# Values estimated by a neural network for real and hypothetical materials (not simulated directly)

At the ML-DFT-r2SCAN level, Co on AlP(001) shows an interfacial energy σ of 1.7 J/m².
According to ML-DFT-r2SCAN, the interface between Cr3Ge and BP (001) has an interfacial energy σ of 2.0 J/m².
At the ML-DFT-r2SCAN level, the interface between RhO2 and Si (111) shows an interfacial energy σ of -6.6 J/m².
According to ML-DFT-r2SCAN, the interface between VPd3 and InAlAs2 (110) has an interfacial energy σ of 0.2 J/m².
According to ML-DFT-r2SCAN, the interface between Ti3Cu4 and 6H-SiC (0001) has an interfacial energy σ of 1.1 J/m².
At the ML-DFT-r2SCAN level, the interface between Pt2Si and α-Ga2O3 (0001) shows an interfacial energy σ of 0.4 J/m².
At the ML-DFT-r2SCAN level, Cu2Sb on AlN(0001) shows an interfacial energy σ of 1.9 J/m².
According to ML-DFT-r2SCAN, the interface between ZrVSi and Si (100), with Se segregated at the interface has an interfacial energy σ of 0.6 J/m².
At the ML-DFT-r2SCAN level, the interface between Hf2Ni and O-terminated diamond (110) shows an interfacial energy σ of -4.7 J/m².
According to ML-DFT-r2SCAN, the interface between Zr3Fe and AlGaN2 (000-1) has an interfacial energy σ of -0.9 J/m².
At the ML-DFT-r2SCAN level, PdGa on InAs(110) shows an interfacial energy σ of 0.8 J/m².
At the ML-DFT-r2SCAN level, the interface between ScPd2Ga and AlGaN2 (0001) shows an interfacial energy σ of 0.7 J/m².